Surrogate-model predictions

With ML-estimated r²SCAN+rVV10, we obtain for InSe (0001) (P-6m2) with a TaSi2 (10-11) overlayer (remark: this method failed a lab check: work of separation) a work of separation (WoS) of 0.53 J m⁻². Calculations on Tl2PtCl6 (100) with a Mo3Si (100) overlayer with ML-estimated r²SCAN+rVV10 (remark: this method failed a lab check: work of separation) yield a work of separation (WoS) of 1.63 J m⁻².